Estimated by a model fitted to DFT

At the estimated HSE06 level, the Ba_Al-K_i pair in wurtzite AlN in P63mc shows a reaction energy gain for Ba_Al(0) + K_i(+1) → Ba_Al–K_i(+1) of 0.54 eV.
At the ML-predicted r2SCAN level, the +1 state of S_int in AlAs in F-43m (zinc-blende) shows a diffusion barrier of 1.24 eV.
According to ML-estimated HSE06, Ge on the Ga site paired with interstitial Mn in β-Ga2O3 (remark: shallow levels aren't counted) has a +3/+2 thermodynamic level below the CBM of 1.97 eV.
At the ML-estimated HSE06 level, one C atom in an interstitial position as a nearest neighbour of the Ge_Zr substitutional defect in monoclinic ZrO2 in P21/c shows a complex binding energy, Ge_Zr(0) + C_i(0) → Ge_Zr–C_i(0) of 1.56 eV.